## V3Si deposited on 4H-SiC(0001)
ML-r²SCAN with HSE06 band edges results
remark: this method failed a lab check
Ec − EF at the interface: 0.9 eV

## HfV(AsO4)3 (#161)
ML-HSE06 results
estimated energy gap: 3.4 eV

## La7Fe2CuO14 (001) surface (#19), from the bulk band edges
ML-HSE06 results
valence band maximum below the vacuum level: 4.8 eV

## crystalline HfTiN2 on Al2O3, with 4.5 O/nm² at the interface
ML-r²SCAN results
remark: a learned potential made the glass; this method failed a lab check
effective work function: 4.9 eV

## Mg4Au10In3 (#64)
ML-r²SCAN results
incompressibility: 99 GPa

## CsMg6As2 (#123)
ML-r²SCAN results
incompressibility: 26 GPa

## HfON2 (R-3m), (0001) surface
ML-r²SCAN results
valence band maximum below the vacuum level: 6.7 eV

## CsKGeH6 (#2)
ML-r²SCAN+rVV10 results
enthalpy of formation: -0.2 eV/atom

## TmSeCl (#129), pair of Cl_Se and Se_Cl antisite defects, charge: 0
ML-r²SCAN+rVV10 results
swap energy ΔE_swap for two nearby atoms: 0.5 eV

## glassy Ni-Zr (18 at.% Zr, balance Ni)
ML-r²SCAN results
remark: a learned potential made the glass; the modulus is about 15% above a fully relaxed glass's
Young's modulus: 121 GPa

## Al2NbSe2S4 (#8)
ML-r²SCAN+rVV10 results
estimated energy gap: 0.0 eV

## Si26.4Mg16.7Zr3.2O9.1N44.6 glass
ML-r²SCAN with HSE06's shift results
remark: a learned potential made the glass; this method failed a lab check
estimated Tauc-plot optical bandgap: 3.8 eV